ML estimates for known or invented materials (not simulated directly).

Calculations on HfAu2Mg [P4/mmm] with ML-r2SCAN meta-GGA yield a G-modulus of 41.3 GPa. Calculations on TaCrNi4 [F-43m] with ML-r2SCAN meta-GGA yield a G-modulus of 117 GPa. With ML-r2SCAN meta-GGA, we obtain for NiZn7Ge8As12P4 [P1] a G-modulus of 41.0 GPa. With ML-r2SCAN meta-GGA, we obtain for Sc3Co2Si7 [Cmmm] a G-modulus of 72 GPa. Calculations on K2NaTcO4 [P-4] with ML-r2SCAN meta-GGA yield a G-modulus of 15.8 GPa. With ML-r2SCAN meta-GGA, we obtain for In3Mn2Zn2As4 [P-3m1] a G-modulus of 21.3 GPa. Calculations on Zr2Al8Zn4CuPt45 [I-4m2] with ML-r2SCAN meta-GGA yield a G-modulus of 85 GPa. With ML-r2SCAN+U, we obtain for Na3MgCoTe2O8 [C2/c] a G-modulus of 46.5 GPa. With ML-r2SCAN+rVV10, we obtain for Mg4Se3S [P3m1] a G-modulus of 17.2 GPa. Calculations on HoNi3Sn2 [Pm-3m] with ML-r2SCAN meta-GGA yield a G-modulus of 38.5 GPa. With ML-r2SCAN+rVV10, we obtain for BaGa2Sb2 [R-3m] a G-modulus of 28.6 GPa. Calculations on ScNb2Pd9 [I4/mmm] with ML-r2SCAN meta-GGA yield a G-modulus of 83 GPa.